Estimated by a model fitted to DFT

crystal, method, remark, work of separation [J/m²]
SnO(001) [P4/nmm] on CaTiO3(010) [Pnma], ML-r2SCAN+rVV10, -, 0.5
Hf2Si(101) [I4/mcm] on TaRu(101) [P4/mmm], ML-r2SCAN+rVV10, -, 4.1
Fm-3m Co2MnAl(100) on Fm-3m LiF(100), ML-r2SCAN+rVV10, this method failed a lab check: work of separation, 0.7
Nb3S4(11-20) [P6_3/m] on Cu3Al(001) [Pmmn], ML-r2SCAN+rVV10, -, 1.1
Cu3Al(001) [Pmmn] on CdBr2(0001) [P6_3mc] [4H polytype], ML-r2SCAN+rVV10, this method failed a lab check: work of separation, 0.3
Pm-3m TbZn(100) on Fd-3m ZrW2(100), ML-r2SCAN+rVV10, -, 3.9
Pnma Cr3C(010) on P4/mmm CuAu(110), ML-r2SCAN+rVV10, -, 4.1
C2/c Nb2O5(100) on I4/mmm Li2CN2(101), ML-r2SCAN+rVV10, -, 0.8
ZrSiS(001) [P4/nmm] on ZrSi(001) [Cmcm], ML-r2SCAN+rVV10, -, 1.3
Sn(100) on Ti-ended TiB2(0001) (aluminium diboride structure), ML-r2SCAN+rVV10, "this method has passed no lab check, and failed one on pairs that react", 3.6
Fd-3m YPt2(100) on P-4m2 Ga2AsP(100) [zincblende (110)], ML-r2SCAN+rVV10, this method failed a lab check: work of separation, 2
MoSe2(0001) [P6_3/mmc] on CuAlO2(01-12) [R-3m], ML-r2SCAN+rVV10, -, 0.5